# ML estimates for possibly hypothetical materials (not calculations)

With ML-r2SCAN, we obtain for SrCr3Si [Pmma] a size of the spin polarisation at Fermi level of 1 %.

Calculations on AsCo2O6 [P-31m] with ML-r2SCAN+rVV10 yield a size of the spin polarisation at Fermi level of 98 %.

Calculations on AgCo3Ru4O12 [Im-3] with ML-r2SCAN yield a size of the spin polarisation at Fermi level of 82 %.

Calculations on YAsOs [P4_122] with ML-r2SCAN yield a size of the spin polarisation at Fermi level of 2 %.

Calculations on Lu3Sc3Co2N8 [Immm] with ML-r2SCAN yield a size of the spin polarisation at Fermi level of 0 %.

Calculations on WRe2Ge [Fm-3m] with ML-r2SCAN yield a size of the spin polarisation at Fermi level of 7 %.

Calculations on Lu2Co3Ru [P6_3/mmc] with ML-r2SCAN yield a size of the spin polarisation at Fermi level of 42 %.

Calculations on Zr7V2 [P-3m1] with ML-r2SCAN yield a size of the spin polarisation at Fermi level of 0 %.